Surrogate-model predictions

* zinc-blende ZnSe (F-43m), C_i-O_i pair: ML-predicted HSE06 complex binding energy with E_F at mid-gap 0.86 eV
* bulk hexagonal BN, complex of a potassium interstitial and an extra, interstitial potassium atom: ML-estimated HSE06 binding energy (positive if they attract) (K_i(-1) + K_i(+1) → K_i–K_i(0)) 2.4 eV
* alpha-quartz SiO2 (P3221), extra F atom between lattice sites immediately neighbouring the Zn-on-Si substitution: ML-HSE06 binding energy (Fermi level at the valence band's top) 0.64 eV
* hexagonal La2O3 (P-3m1), substitutional zirconium on the lanthanum sublattice next to interstitial cobalt: ML-predicted HSE06 energy lowering upon pairing, Zr_La(-1) + Co_i(-1) → Zr_La–Co_i(-2) 0.57 eV
* rutile GeO2, K interstitial directly beside N substituting for O: estimated HSE06 binding energy in the neutral charge state 2.14 eV
* 2H-AlN, nearest-neighbour configuration of a single Al interstitial and Ge substituting for Al: estimated HSE06 binding energy of the neutral pair 3.32 eV
* crystalline InGaZnO4, with Ga and Zn ordered in rows, Sc_Ga substitutional defect adjacent to Li on the Ga sublattice: ML-estimated HSE06 neutral complex dissociation energy 0.15 eV
* bixbyite In2O3, nearest-neighbour pair of a single Zn atom replacing In and Cu at a site normally held by In: estimated HSE06 defect-pair binding energy for Cu_In(-2) + Zn_In(-1) → Cu_In–Zn_In(-3) -0.68 eV